Machine-learning estimates, not calculations

{"compound": "SiC", "space_group": "F-43m", "system": "O migration by the vacancy mechanism, 3C, on C's site, paired with a vacancy of C, charge -1", "method": "surrogate DFT (r2SCAN)", "migration barrier [eV]": 3.97}